amorphous Si58Al42 oxynitride with 16% N; ML-r2SCAN with HSE06's shift (remark: a learned potential made the glass; this method failed a lab check); predicted E_Tauc 5.8 eV